Machine-learning estimates, not calculations

crystal & space group & system & theory & binding energy of the complex (positive if bound) for neutral pair from neutral constituents [eV] \\
\hline
HfO2 & Pca21 & I on O's site next to N on O's site & ML-HSE06 & 3.79 \\